Estimated by a model fitted to DFT

Nb2GaC(0001) covered by Zr3Ge(100) | estimated r2SCAN+rVV10 | ideal work of separation: 3.8 J m⁻²
TiO(201) covered by ScPt3(110) | estimated r2SCAN+rVV10 | ideal work of separation: 3.7 J m⁻²
ZnP2(001) covered by Ta2Se3(10-1) | estimated r2SCAN+rVV10 (remark: this method failed a lab check: work of separation) | ideal work of separation: 0.4 J m⁻²
Au(111) covered by BaAg5(10-10) | estimated r2SCAN+rVV10 | ideal work of separation: 2 J m⁻²
P-6m2 LiPd(0001) on P-6m2 GaSe(0001) | estimated r2SCAN+rVV10 (remark: this method failed a lab check: work of separation) | ideal work of separation: 0.9 J m⁻²
Fm-3m LaSb(100) on R-3c LaAlO3(01-12) | estimated r2SCAN+rVV10 (remark: this method failed a lab check: work of separation) | ideal work of separation: 1 J m⁻²
ZnF2(100) covered by Ca2ZnN2(001) | estimated r2SCAN+rVV10 | ideal work of separation: 0.7 J m⁻²
Ir(111)/MgB-terminated MgB2(10−14) (aluminium diboride type) stack | estimated r2SCAN+rVV10 (remark: this method has passed no lab check, and failed one on pairs that react) | ideal work of separation: 3.6 J m⁻²
FeSn(0001) covered by FePt(101) | estimated r2SCAN+rVV10 | ideal work of separation: 4.4 J m⁻²
AlGaN2(100) [wurtzite (11-20)] covered by ZrB12(100) | estimated r2SCAN+rVV10 (remark: this method failed a lab check: work of separation) | ideal work of separation: 3.4 J m⁻²
ScTe(10-11) covered by Ag(100) | estimated r2SCAN+rVV10 | ideal work of separation: 1.6 J m⁻²
Ga(001) covered by ScB2(10-11) | estimated r2SCAN+rVV10 | ideal work of separation: 2.2 J m⁻²
Ti5Si3(10-10) covered by HfSi2(010) | estimated r2SCAN+rVV10 | ideal work of separation: 4.5 J m⁻²
AlN(11-20) covered by PrHg(110) | estimated r2SCAN+rVV10 (remark: this method failed a lab check: work of separation) | ideal work of separation: 1.5 J m⁻²
P63/mmc PtSb(10-11) on P4/mmm TaRu(111) | estimated r2SCAN+rVV10 | ideal work of separation: 3.6 J m⁻²
Pnnm PtGe2(110) on R-3m PdCoO2(01-12) | estimated r2SCAN+rVV10 | ideal work of separation: 1.5 J m⁻²
Mg2NF(001) covered by WSe2(0001) | estimated r2SCAN+rVV10 | ideal work of separation: 0.5 J m⁻²
BaPd(010) covered by IrO2(100) | estimated r2SCAN+rVV10 | ideal work of separation: 2.5 J m⁻²
PaAs2(001) covered by WSi2(001) | estimated r2SCAN+rVV10 | ideal work of separation: 1.7 J m⁻²
P-6m2 ZrTe(10-11) on C2/c Cu6Sn5(100) | estimated r2SCAN+rVV10 | ideal work of separation: 2 J m⁻²
MnPS3(001) covered by Ti5Al2C3(0001) | estimated r2SCAN+rVV10 (remark: this method failed a lab check: work of separation) | ideal work of separation: 3.4 J m⁻²
rhombohedral MoS2(0001) covered by CaZn2P2(0001) | estimated r2SCAN+rVV10 | ideal work of separation: 0.3 J m⁻²
ZrRh3(111) covered by Rh(100) | estimated r2SCAN+rVV10 | ideal work of separation: 4.9 J m⁻²
CaO(100) covered by SrO(100) | estimated r2SCAN+rVV10 | ideal work of separation: 0.6 J m⁻²